Estimated by a model fitted to DFT

Q: What does ML-predicted HSE06 give for In on Si's site next to P on Si's site in 4H-SiC [P63mc] (remark: shallow levels aren't counted)?
A: The transition level below conduction band (+1/0) is 3.14 eV.

Task: estimate the ML-predicted HSE06 result for Be on Hf's site next to interstitial O in HfO2 [Pca21].
Answer: binding energy (positive if they attract) (Be_Hf(0) + O_i(0) → Be_Hf–O_i(0)) 1.97 eV

Task: estimate the estimated HSE06 result for a Na–vacancy defect pair (Na_i–V_Zn) in zinc blende ZnTe (remark: shallow levels aren't counted).
Answer: transition level above valence band (0/-1) 0.1 eV

Task: estimate the ML-HSE06 result for interstitial F next to interstitial Li in bixbyite In2O3 [Ia-3].
Answer: binding energy (positive if they attract) (F_i(-1) + Li_i(+1) → F_i–Li_i(0)) 0.7 eV

Task: estimate the ML-HSE06 result for an Y–Mg defect pair (Y_Zr–Mg_Si) in zirconium orthosilicate [I4_1/amd] (remark: shallow levels aren't counted).
Answer: transition level above valence band (+1/0) 0.45 eV

Task: estimate the surrogate HSE06 result for a Mg–Cd defect pair (Mg_B–Cd_B) in c-boron nitride.
Answer: binding energy (positive if they attract) (Cd_B(0) + Mg_B(0) → Cd_B–Mg_B(0)) 0.91 eV

Task: estimate the surrogate HSE06 result for Sb on Si's site next to Se on Si's site in diamond cubic Si [Fd-3m].
Answer: binding energy (positive if they attract) (Sb_Si(+1) + Se_Si(0) + e⁻ → Sb_Si–Se_Si(0)) 0.78 eV

Q: What does estimated HSE06 give for a S–Mo defect pair (S_O–Mo_Ga) in beta-gallium(III) oxide [C2/m] (remark: shallow levels aren't counted)?
A: The transition level above valence band (+1/0) is 3.06 eV.

Q: What does surrogate HSE06 give for an interstitial vanadium atom next to Sc incorporated on the Zr sublattice in m-zirconium dioxide (remark: shallow levels aren't counted)?
A: The transition level above valence band (+3/+2) is 0.06 eV.

Task: estimate the ML-predicted HSE06 result for a Zr–Al defect pair (Zr_Ga–Al_Zn) in IGZO [P2/m] (an ordered alloy).
Answer: binding energy (positive if they attract) (Al_Zn(+1) + Zr_Ga(+1) → Al_Zn–Zr_Ga(+2)) -0.23 eV

Q: What does surrogate HSE06 give for Al on Ga's site next to interstitial Mn in wurtzite GaN [P63mc] (remark: shallow levels aren't counted)?
A: The transition level above valence band (+1/0) is 2.32 eV.

Task: estimate the ML-predicted HSE06 result for a Hf–B defect pair (Hf_W–B_W) in 2H-tungsten disulphide (remark: shallow levels aren't counted).
Answer: transition level above valence band (-2/-3) 1.2 eV

Q: What does ML-estimated HSE06 give for a Nb–N defect pair (Nb_Ga–N_As) in zinc blende gallium(III) arsenide?
A: The binding energy (positive if they attract) (N_As(0) + Nb_Ga(+2) → N_As–Nb_Ga(+2)) is -0.09 eV.

Task: estimate the estimated HSE06 result for Nb migration by the vacancy mechanism in BAs [F-43m] (zinc-blende, on B's site, paired with a vacancy of B, charge -2).
Answer: migration barrier 3.67 eV

Q: What does ML-estimated r²SCAN give for diffusion of Pt-site Au via Pt vacancies in fcc platinum?
A: The migration barrier is 1.43 eV.

Task: estimate the estimated HSE06 result for a Mn–Sr defect pair (Mn_i–Sr_La) in hexagonal lanthana (remark: shallow levels aren't counted).
Answer: transition level above valence band (+3/+2) 1.61 eV

Task: estimate the ML-estimated HSE06 result for Br on C's site next to interstitial O in C [Fd-3m].
Answer: binding energy (positive if they attract) (Br_C(+3) + O_i(0) → Br_C–O_i(+3)) 0.8 eV

Task: estimate the ML-HSE06 result for a Li–C defect pair (Li_Al–C_Al) in sapphire (aluminum oxide) (remark: shallow levels aren't counted).
Answer: transition level above valence band (0/-1) 1.48 eV

Q: What does surrogate HSE06 give for Ti migration by the vacancy mechanism in ZnO [P63mc] (wurtzite, on Zn's site, paired with a vacancy of Zn, charge 0)?
A: The migration barrier is 1.51 eV.

Q: What does ML-predicted HSE06 give for As hopping between interstitial positions in zircon-type hafnium orthosilicate (+1 charge state)?
A: The migration barrier is 0.66 eV.

Task: estimate the ML-estimated HSE06 result for Pd hopping between interstitial positions in α-quartz germania (+1 charge state).
Answer: migration barrier 0.4 eV

Q: What does ML-predicted HSE06 give for Si on In's site next to interstitial Cl in zinc-blende InP [F-43m]?
A: The binding energy (positive if they attract) (between neutral defects) is 1.2 eV.

Task: estimate the ML-estimated HSE06 result for C on O's site next to interstitial O in rutile SnO2 [P42/mnm].
Answer: binding energy (positive if they attract) (between neutral defects) 3.42 eV

Q: What does ML-HSE06 give for a vacancy–F defect pair (V_Zn–F_S) in zinc blende ZnS (remark: shallow levels aren't counted)?
A: The transition level above valence band (+1/-1) is 0.58 eV.

Task: estimate the ML-HSE06 result for Sn hopping between interstitial positions in zinc blende cadmium telluride (+2 charge state).
Answer: migration barrier 0.89 eV

Task: estimate the ML-predicted HSE06 result for Pt hopping between interstitial positions in zinc blende ZnSe (neutral).
Answer: migration barrier 0.69 eV

Task: estimate the ML-r²SCAN result for S hopping between interstitial positions in wurtzite aluminum nitride (+2 charge state).
Answer: migration barrier 1.6 eV

Q: What does estimated HSE06 give for C on O's site next to Mo on Sn's site in alpha-SnO [P4/nmm] (remark: shallow levels aren't counted)?
A: The transition level above valence band (+1/0) is 0.57 eV.

Q: What does surrogate HSE06 give for a Te–Fe defect pair (Te_O–Fe_Si) in low quartz (silicon dioxide)?
A: The binding energy (positive if they attract) (between neutral defects) is 2.36 eV.

Q: What does ML-predicted HSE06 give for a Sn–F defect pair (Sn_Ge–F_Ge) in diamond-cubic germanium?
A: The binding energy (positive if they attract) (F_Ge(-1) + Sn_Ge(0) → F_Ge–Sn_Ge(-1)) is 0.74 eV.

Q: What does surrogate HSE06 give for Nb on Si's site next to Sb on Si's site in zinc-blende SiGe [F-43m] (an ordered alloy) (remark: shallow levels aren't counted)?
A: The transition level above valence band (+1/0) is 0.72 eV.

Q: What does ML-HSE06 give for a Li–Co defect pair (Li_i–Co_i) in cubic scandia?
A: The binding energy (positive if they attract) (Co_i(-1) + Li_i(0) → Co_i–Li_i(-1)) is 0.47 eV.